These calculated values have been blurred a little, so none is exact.

In the approximate r2SCAN meta-GGA description of vacancy-mediated Zn diffusion on the Pt sublattice in Pt (platinum) (No. 225, fcc), the maximum E_saddle among steps that move the dopant is 0.23 eV.
With approximate HSE06 hybrid DFT, the maximum E_saddle among steps that move the dopant for vacancy-mediated B diffusion on the Si sublattice in SiC (silicon carbide) (No. 186, 4H, charge state -2, unpaired electrons: 3) is about 3.34 eV.
For reference, the approximate HSE06 hybrid DFT maximum E_saddle among steps that move the dopant for vacancy-mediated Mg diffusion on the Zn sublattice in ZnO (zinc oxide) (No. 186, wurtzite, charge state -2) is 1.37 eV.
We consider Sn migration by the vacancy mechanism in Ga2O3 (C2/m, β-phase, on Ga's site, paired with a vacancy of Ga, charge -2) (remark: r2SCAN's barrier changed by -0.33 eV from the smaller supercell to the larger, so it may not be converged in the cell's size), for which the approximate HSE06 hybrid DFT maximum E_saddle among steps that move the dopant is about 3.1 eV.
The maximum E_saddle among steps that move the dopant that approximate r2SCAN meta-GGA assigns to vacancy-mediated Zr diffusion on the Cu sublattice in Cu (copper) (No. 225, fcc) is 0.3 eV.
For vacancy-mediated S diffusion on the O sublattice in Y3Al5O12 (YAG) (No. 230, garnet, charge state +2), the approximate r2SCAN meta-GGA maximum E_saddle among steps that move the dopant is about 1.3 eV.
This section concerns vacancy-mediated F diffusion on the O sublattice in HfSiO4 (hafnium silicate) (No. 141, zircon-type, charge state +3) (remark: The guest and the vacancy have formal charges of one sign, so they may repel, and be kept together only by the definition; The r2SCAN search in 324 sites also met a path whose top is at only about 1.7 eV), whose maximum E_saddle among steps that move the dopant in approximate HSE06 hybrid DFT is 2.5 eV.
As for vacancy-mediated As diffusion on the Si sublattice in Si (silicon) (No. 227, diamond-cubic, charge state -1, unpaired electrons: 2) (remark: If the spin changes on the way, to 0 unpaired electrons, the barrier in r2SCAN could be as low as 1.15 eV; If the spin changes on the way, to 0 unpaired electrons, the barrier in HSE06 could be as low as 1.19 eV), the maximum E_saddle among steps that move the dopant with approximate r2SCAN meta-GGA comes out at 0.96 eV.
With exchange and correlation described by approximate HSE06 hybrid DFT, the maximum E_saddle among steps that move the dopant for vacancy-mediated In diffusion on the Sn sublattice in SnO2 (tin dioxide) (No. 136, rutile, charge state -5) (remark: r2SCAN's barrier changed by -0.46 eV from the smaller supercell to the larger, so it may not be converged in the cell's size; The guest and the vacancy have formal charges of one sign, so they may repel, and be kept together only by the definition) is 2.01 eV.
We report the approximate r2SCAN meta-GGA maximum E_saddle among steps that move the dopant for vacancy-mediated Zn diffusion on the Zr sublattice in ZrN (zirconium nitride) (No. 225, rock-salt) (remark: The lowest form has the vacancy as far from the guest as the definition allows, so they may repel, and be kept together only by the definition) as 0.4 eV.
The approximate HSE06 hybrid DFT functional places the maximum E_saddle among steps that move the dopant for vacancy-mediated Al diffusion on the Sc sublattice in Sc2O3 (scandium oxide) (No. 206, bixbyite, charge state -3) at 2.32 eV.
System: vacancy-mediated In diffusion on the Al sublattice in Al2O3 (alumina) (No. 167, corundum, charge state -3); functional: approximate HSE06 hybrid DFT; maximum E_saddle among steps that move the dopant: about 2.2 eV.
Note on vacancy-mediated Fe diffusion on the Al sublattice in Al2O3 (alumina) (No. 12, θ-phase, charge state -3, unpaired electrons: 5): maximum E_saddle among steps that move the dopant with approximate r2SCAN meta-GGA is about 2.4 eV.
The short answer is that the approximate r2SCAN meta-GGA maximum E_saddle among steps that move the dopant for vacancy-mediated Si diffusion on the In sublattice in InP (indium phosphide) (No. 216, zinc-blende, charge state -2) is 2.7 eV.
